* C10H10Mg3N4O12 [P2_1/c, No. 14]: ML-r2SCAN+rVV10 shifted to the HSE06 gap long-wavelength Δn 0.264
* La5Dy10NbV2O30 [P-1, No. 2]: ML-r2SCAN shifted to the HSE06 gap long-wavelength Δn 0.034
* CdTa(BF4)F6 [P2_1/c, No. 14]: ML-r2SCAN shifted to the HSE06 gap long-wavelength Δn 0.0090
* MgPdTeO6 [P-31c, No. 163]: ML-r2SCAN shifted to the HSE06 gap long-wavelength Δn 0.244
* PbU4O12 [C2/m, No. 12]: ML-r2SCAN+U shifted to the HSE06 gap long-wavelength Δn 0.043
* LiLa2AgO2S2 [P-4m2]: ML-r2SCAN shifted to the HSE06 gap long-wavelength Δn 0.033
* Cs2K3AtO6 [C2/m]: ML-r2SCAN shifted to the HSE06 gap long-wavelength Δn 0.0255
* TiGe2O4 [P4_2/mbc, No. 135]: ML-r2SCAN shifted to the HSE06 gap long-wavelength Δn 0.101